These calculated values have been blurred a little, so none is exact.

Within approximate r²SCAN (VASP, relaxed, k points: 4), the shift of the electron barrier for As-doped a-Ti0.50(Si,Ge)0.50/Si0.5Ge0.5 contact sample 12 (dopant on Si site 2, plane 3, coordination: 2 Ge + 2 Si) comes to about -0.96 eV.
For Ru in Ta at 700 K, approximate DFT-r2SCAN gives the free energy of segregation to grain boundaries as about -0.11 eV.
With exchange and correlation described by approximate DFT-HSE06, the binding energy (positive if they attract) (between neutral defects) for the complex formed by In-site Zn and In-site Mg (Zn_{In}–Mg_{In}) in bixbyite In2O3 is about 1.7 eV.
Density functional theory with approximate r²SCAN+rVV10 with HSE06 band edges puts the conduction offset (film less substrate) for a film of BaSb2O6(10-12) on BaO(100) at -0.3 eV.
The approximate r²SCAN with HSE06 band edges data give the electron barrier for the interface between HfSi and CdSe(000-1) (remark: this method failed a lab check: a barrier's change between two contacts on one III–V crystal; this method failed a lab check: a barrier's change between two nitrides or other such compounds on Si or Ge) as about 0.7 eV.
Approximate DFT-r2SCAN predicts the transition level above valence band (0/-2) for F on O's site next to N on O's site in Si2N2O (Cmc21) (remark: F_O–N_O(-2) has rearranged away from the named sites) to be about 3.82 eV.
